Within ML-r²SCAN, the PdSn<sub>4</sub>/CdS(10-10) interface is found to have an interface energy of 0.54 J/m². the MgAu/Ge(001) interface was studied in ML-r²SCAN, where its interface energy equals 0.81 J/m². Within ML-r²SCAN, the Hf<sub>5</sub>Sn<sub>3</sub>/F-terminated diamond(001) interface is found to have an interface energy of -2.53 J/m². Within ML-r²SCAN, RhGa on AlN(10-10) is found to have an interface energy of 2.22 J/m². Within ML-r²SCAN, the Y<sub>3</sub>Au<sub>2</sub>/Ge(110) interface is found to have an interface energy of -1.07 J/m². Within ML-r²SCAN, W2B on GaAs(001) is found to have an interface energy of 2.08 J/m². Within ML-r²SCAN, the Zr<sub>3</sub>Ir/AlN(10-10) interface is found to have an interface energy of 1.25 J/m². the ScB<sub>2</sub>/CdTe(110) interface was studied in ML-r²SCAN, where its interface energy equals 1.09 J/m². MgLa on diamond(001) was studied in ML-r²SCAN, where its interface energy equals 2.75 J/m². the Pt<sub>2</sub>Ga<sub>3</sub>/GaN(10-10) interface was studied in ML-r²SCAN, where its interface energy equals 1.29 J/m². the Os/InGaAs<sub>2</sub>(110) interface was studied in ML-r²SCAN, where its interface energy equals 1.75 J/m². the TiPt<sub>8</sub>/InP(001) interface was studied in ML-r²SCAN, where its interface energy equals -0.01 J/m². PdIn on N-terminated diamond(001) was studied in ML-r²SCAN, where its interface energy equals 3.96 J/m². the MoNi<sub>4</sub>/6H-SiC(0001) interface was studied in ML-r²SCAN, where its interface energy equals 1.22 J/m². Within ML-r²SCAN, the NiB/diamond(111) interface is found to have an interface energy of 3.20 J/m². FeGe on AlN(0001) was studied in ML-r²SCAN, where its interface energy equals 2.42 J/m². the TiSi/c-BN(001) interface was studied in ML-r²SCAN, where its interface energy equals 2.81 J/m². Fe3Si on InGaAs2(001) was studied in ML-r²SCAN, where its interface energy equals 1.96 J/m². the HfSi/O-terminated diamond(111) interface was studied in ML-r²SCAN, where its interface energy equals -5.01 J/m². Mg3La on CdS(0001) was studied in ML-r²SCAN, where its interface energy equals -2.42 J/m². Within ML-r²SCAN, the LaTe/GaAs(110) interface is found to have an interface energy of 0.24 J/m². Within ML-r²SCAN, Ti on CdTe(001) is found to have an interface energy of -0.04 J/m². Within ML-r²SCAN, the NiSi<sub>2</sub>/O-terminated diamond(110) interface is found to have an interface energy of -2.71 J/m². the PdSi/3C-SiC(001) interface was studied in ML-r²SCAN, where its interface energy equals 1.47 J/m².